Estimates, from a fitted model

For each compound: ML-estimated thermal conductivity [W/(m K)]; ML-estimated bulk modulus B [GPa]; ML-estimated Debye temperature [K]; ML-estimated formation enthalpy [eV/atom]; ML-estimated volume per atom [Å³/atom]
P2RhZr6, 12.7, 134, 346, -1.03, 19.0
MoBr, 2.77, 23.9, 158, -0.44, 24
Sc1.29Yb0.71Si2O7, 5.1, 160, 586, -3.52, 11.9
GdAgP2, 12.6, 90, 307, -0.84, 19.2
Rb3La3P4Se16, 0.72, 21.7, 172, -1.13, 30
CdGeN2, 21.0, 164, 460, -0.13, 13.1
KCdI3, 0.404, 15.7, 122, -1.10, 38
Hf1.12Ge0.54Sb0.36Ir0.98, 4.60, 190, 254, -0.91, 17.8
Sr2YbSb2, 1.37, 40.3, 197, -1.20, 34
GdGaFeCO6, 2.90, 138, 443, -2.30, 11.0
GaVMn0.2Fe1.8, 12.3, 179, 467, -0.25, 12.3
tellurium diiodide (TeI2) [C2/c], 0.84, 12.7, 113, -0.09, 40
In6Fe3HgBr3O13, 3.75, 107, 308, -1.60, 14.8
Yb3Cr3SiO11, 3.77, 194, 531, -3.13, 10.8
BaAg2SiSe4, 0.469, 42.3, 178, -0.90, 26
Y12InNi6, 1.60, 60, 246, -0.37, 24
Pr2Ti2O7, 1.76, 169, 500, -3.62, 12.4
Yb0.04Sc0.96BO3, 17.9, 169, 686, -3.37, 10.2
Ca4La3ErO10, 1.41, 113, 424, -3.56, 15.3
SeBr6, 0.69, 9.6, 119, -0.15, 33
NdIn2ClO4, 3.40, 99, 337, -2.42, 15.6
Si3CuP4, 9.9, 99, 521, -0.28, 18.1
HfSe5, 3.38, 27.5, 156, -0.74, 26
EuCe3Bi3S7O7, 1.53, 79, 255, -2.10, 18.8